Machine-learning estimates, not calculations

* wurtzite AlN, Li on Al's site next to a vacancy of Al: ML-HSE06 reaction energy gain for Li_Al(-2) + v_Al(0) → Li_Al–v_Al(-2) 0.23 eV
* monoclinic ZrO2 in P21/c, V_O vacancy paired with a N atom at an interstitial site: surrogate HSE06 pair binding energy (v_O(+2) + N_i(+3) → v_O–N_i(+5)) -0.12 eV
* monoclinic HfO2 in P21/c, 1NN complex of the Cu_Hf substitutional defect with one N atom in an interstitial position: ML-estimated HSE06 binding energy (positive if they attract) (Cu_Hf(-2) + N_i(0) → Cu_Hf–N_i(-2)) 1.66 eV
* 4H-SiC, Cl-on-C substitution next to Sc occupying one C site: ML-estimated HSE06 pair binding energy at total charge -2 0.33 eV
* B4 ZnO, N on O's site next to Si on O's site: surrogate HSE06 binding energy, neutral complex from neutral partners 0.98 eV
* wurtzite GaN in P63mc, Mg on the Ga sublattice adjacent to Cu at a site normally held by Ga: ML-estimated HSE06 (remark: shallow levels aren't counted) ε(0/-1) − E_V 0.38 eV
* alpha-Al2O3 in R-3c, complex of Be replacing an Al atom and Ca replacing an Al atom: surrogate HSE06 E_B (neutral) 1.14 eV
* β-Ga2O3, carbon in place of one gallium atom paired with a carbon atom occupying an oxygen site: ML-predicted HSE06 defect-pair binding energy for C_Ga(+1) + C_O(+2) → C_Ga–C_O(+3) 2.55 eV